Predictions of a model fitted to DFT for real and hypothetical materials

Within ML-r2SCAN+rVV10 with HSE06 band edges, P63/mmc Hf(0001) on Pnma LaYO3(110) (remark: this method failed a lab check) is found to have an n-SBH of 2.0 eV.

CsNiF4 (cesium nickel fluoride) (P2_1/c) was studied in ML-DFT-HSE06, where its estimated band gap equals 3.2 eV.

C12H11FO4Se (P-1) was studied in ML-DFT-HSE06, where its estimated band gap equals 3.9 eV.

In0.25Al0.75N/AlN on AlN(0001) was studied in ML-HSE06 + SOC (remark: this method failed a lab check), where its CBM of AlN relative to In0.25Al0.75N equals 1.5 eV.

the In0.9375Ga0.0625As0.9375Sb0.0625/In0.5Al0.5As0.6875Sb0.3125 interface, strained to CdS0.625Te0.375 (110) was studied in ML-HSE06 + SOC (remark: this method failed a lab check), where its CBM of In0.5Al0.5As0.6875Sb0.3125 relative to In0.9375Ga0.0625As0.9375Sb0.0625 equals 0.7 eV.

Within ML-DFT-r2SCAN, Nb2PS2 (P6_3/mmc) is found to have an electrical resistivity at 300 K of 105 μΩ-cm.

Within ML-HSE06 + SOC, the Al0.3125Ga0.6875As0.625P0.375/In0.1875Ga0.8125As0.625P0.375 interface, strained to In0.375Al0.625As (001) (remark: this method failed a lab check) is found to have a VBM of Al0.3125Ga0.6875As0.625P0.375 relative to In0.1875Ga0.8125As0.625P0.375 of -0.1 eV.

Y2In on GaN(000-1) was studied in ML-r2SCAN with HSE06 band edges (remark: this method failed a lab check), where its n-SBH equals 0.6 eV.